# Approximate values from a learned model for materials that may not exist (not first-principles results)

- β-Al0.5In0.5GaO3/β-(Al0.625Ga0.375)2O3 interface, (010) orientation, at the in-plane lattice constant of β-In0.25Ga1.75O3: an ML model of a dielectric-dependent hybrid with spin–orbit coupling (remark: this method failed a lab check) valence band step from β-Al1.25Ga0.75O3 to β-Al0.5In0.5GaO3 0.24 eV
- β-Al0.75In0.5Ga0.75O3/β-(Al0.25Ga0.75)2O3 interface, (001) orientation, at the in-plane lattice constant of β-Al1.5In0.25Ga0.25O3: an ML model of a dielectric-dependent hybrid with spin–orbit coupling (remark: this method failed a lab check) valence band step from β-Al0.5Ga1.5O3 to β-Al0.75In0.5Ga0.75O3 0.17 eV
- Y0.5Bi0.5GaO3/Sr0.5Ca0.5ZrO3 on KTaO3(001): an ML model of a dielectric-dependent hybrid with spin–orbit coupling (remark: this method failed a lab check) valence band step from Sr0.5Ca0.5ZrO3 to Y0.5Bi0.5GaO3 1.33 eV
- CaZrO3/Ba0.5Sr0.5ZrO3 interface, (001) orientation, at the in-plane lattice constant of NdScO3: an ML model of a dielectric-dependent hybrid with spin–orbit coupling (remark: this method failed a lab check) valence band step from Ba0.5Sr0.5ZrO3 to CaZrO3 0.02 eV
- β-In0.25Ga1.75O3/β-Al1.5In0.5O3 on β-Al0.5Ga1.5O3(−201): an ML model of a dielectric-dependent hybrid with spin–orbit coupling (remark: this method failed a lab check) valence band step from β-Al1.5In0.5O3 to β-In0.25Ga1.75O3 0.19 eV
- LaInO3/BaSnO3 interface, (001) orientation, at the in-plane lattice constant of BaHf0.25Sn0.75O3: an ML model of a dielectric-dependent hybrid with spin–orbit coupling (remark: this method failed a lab check) valence band step from BaSnO3 to LaInO3 0.58 eV
- β-Al0.25In0.25Ga1.5O3/β-Al1.25In0.5Ga0.25O3 interface, (001) orientation, at the in-plane lattice constant of β-Al0.75Ga1.25O3: an ML model of a dielectric-dependent hybrid with spin–orbit coupling (remark: this method failed a lab check) valence band step from β-Al1.25In0.5Ga0.25O3 to β-Al0.25In0.25Ga1.5O3 0.09 eV
- β-(Al0.75Ga0.25)2O3/β-Al1.25In0.25Ga0.5O3 interface, (001) orientation, at the in-plane lattice constant of β-AlGaO3: an ML model of a dielectric-dependent hybrid with spin–orbit coupling (remark: this method failed a lab check) valence band step from β-Al1.25In0.25Ga0.5O3 to β-Al1.5Ga0.5O3 -0.15 eV
- BiGaO3/PbHfO3 interface, (001) orientation, at the in-plane lattice constant of Ba0.5Pb0.5TiO3: an ML model of a dielectric-dependent hybrid with spin–orbit coupling (remark: this method failed a lab check) valence band step from PbHfO3 to BiGaO3 0.06 eV
- β-(Al0.75Ga0.25)2O3/β-Ga2O3 interface, (001) orientation, at the in-plane lattice constant of β-AlGaO3: an ML model of a dielectric-dependent hybrid with spin–orbit coupling (remark: this method failed a lab check) valence band step from β-Ga2O3 to β-Al1.5Ga0.5O3 -0.29 eV
- PbSn0.5Ti0.5O3/KTa0.25Nb0.75O3 interface, (001) orientation, at the in-plane lattice constant of AgNbO3: an ML model of a dielectric-dependent hybrid with spin–orbit coupling (remark: this method failed a lab check) valence band step from KTa0.25Nb0.75O3 to PbSn0.5Ti0.5O3 0.85 eV
- SrZrO3/LaYO3 interface, (001) orientation, at the in-plane lattice constant of SrHf0.75Ti0.25O3: an ML model of a dielectric-dependent hybrid with spin–orbit coupling (remark: this method failed a lab check) valence band step from LaYO3 to SrZrO3 -0.49 eV
- PbHf0.75Ti0.25O3/K0.5Ag0.5TaO3 interface, (001) orientation, at the in-plane lattice constant of Ba0.5Pb0.5SnO3: an ML model of a dielectric-dependent hybrid with spin–orbit coupling (remark: this method failed a lab check) valence band step from K0.5Ag0.5TaO3 to PbHf0.75Ti0.25O3 0.56 eV
- AgNbO3/SrHf0.25Sn0.75O3 interface, (001) orientation, at the in-plane lattice constant of BaSnO3: an ML model of a dielectric-dependent hybrid with spin–orbit coupling (remark: this method failed a lab check) valence band step from SrHf0.25Sn0.75O3 to AgNbO3 1.22 eV
- NaNbO3/La0.5Bi0.5Lu0.5Y0.5O3 interface, (001) orientation, at the in-plane lattice constant of YLuO3: an ML model of a dielectric-dependent hybrid with spin–orbit coupling (remark: this method failed a lab check) valence band step from La0.5Bi0.5Lu0.5Y0.5O3 to NaNbO3 -0.62 eV
- BaSnO3/SrZrO3 interface, (001) orientation, at the in-plane lattice constant of Ba0.5Pb0.5Zr0.25Sn0.75O3: an ML model of a dielectric-dependent hybrid with spin–orbit coupling (remark: this method failed a lab check) valence band step from SrZrO3 to BaSnO3 -0.04 eV
- Ba0.5Pb0.5Ti0.75Ge0.25O3/NaSbO3 interface, (001) orientation, at the in-plane lattice constant of KNbO3: an ML model of a dielectric-dependent hybrid with spin–orbit coupling (remark: this method failed a lab check) valence band step from NaSbO3 to Ba0.5Pb0.5Ti0.75Ge0.25O3 1.35 eV
- β-Al0.75In0.25GaO3/β-Al1.5In0.25Ga0.25O3 interface, (001) orientation, at the in-plane lattice constant of β-Al0.25Ga1.75O3: an ML model of a dielectric-dependent hybrid with spin–orbit coupling (remark: this method failed a lab check) valence band step from β-Al1.5In0.25Ga0.25O3 to β-Al0.75In0.25GaO3 0.27 eV
- Ba0.5Pb0.5SnO3/CaZrO3 on PbZr0.25Sn0.75O3(001): an ML model of a dielectric-dependent hybrid with spin–orbit coupling (remark: this method failed a lab check) valence band step from CaZrO3 to Ba0.5Pb0.5SnO3 0.35 eV
- KNbO3/Ba0.5Pb0.5TiO3 interface, (001) orientation, at the in-plane lattice constant of CaTiO3: an ML model of a dielectric-dependent hybrid with spin–orbit coupling (remark: this method failed a lab check) valence band step from Ba0.5Pb0.5TiO3 to KNbO3 -1.29 eV
- KTa0.75Sb0.25O3/KNbO3 on SrHfO3(001): an ML model of a dielectric-dependent hybrid with spin–orbit coupling (remark: this method failed a lab check) valence band step from KNbO3 to KTa0.75Sb0.25O3 -0.37 eV
- KTaO3/LaGa0.5Sc0.5O3 on SrTiO3(001): an ML model of a dielectric-dependent hybrid with spin–orbit coupling (remark: this method failed a lab check) valence band step from LaGa0.5Sc0.5O3 to KTaO3 -0.17 eV
- LaAl0.25Sc0.75O3/PbSnO3 interface, (001) orientation, at the in-plane lattice constant of Sr0.5Pb0.5Hf0.75Ge0.25O3: an ML model of a dielectric-dependent hybrid with spin–orbit coupling (remark: this method failed a lab check) valence band step from PbSnO3 to LaAl0.25Sc0.75O3 -0.55 eV
- β-(Al0.75Ga0.25)2O3/β-AlIn0.25Ga0.75O3 interface, (−201) orientation, at the in-plane lattice constant of β-Al0.25Ga1.75O3: an ML model of a dielectric-dependent hybrid with spin–orbit coupling (remark: this method failed a lab check) valence band step from β-AlIn0.25Ga0.75O3 to β-Al1.5Ga0.5O3 -0.34 eV